Machine-learning estimates, not calculations

## anatase TiO$_{2}$, ($\mathrm{Li_{i}}$ + $\mathrm{V_{O}}$) complex
ML-hybrid DFT (HSE06) results
binding energy (positive if they attract) (between neutral defects): -0.13 eV